crystal & symmetry & functional & total (electronic + ionic) dielectric constant \\
\hline
BaAgAsS4 & I-4 & ML-r2SCAN and r2SCAN+rVV10 & 10.5 \\
ordered Ta₀.₇₅Nb₀.₂₅SbCl₁₀ & R3 & ML-r2SCAN and r2SCAN+rVV10 & 5.34 \\